## (1 0 0) RuO(NO3)2 surface (P-421m)
ML-r2SCAN results
surface energy γ: 0.1 J/m2

## Sr2YAg5S6 (C2/m), vacancy on the S sublattice, in the growth that favours it most
ML-r²SCAN+rVV10 with HSE06 band edges results
remark: further charges may be stable
defect formation enthalpy with the Fermi energy at midgap: 2.0 eV

## Rb2CaV2O7 (P21/c)
ML-r2SCAN results
hole mass: 13 mₑ

## Ba2Bi (I4/mmm)
ML-r2SCAN results
electrical resistivity at 300 K: 140 μΩ cm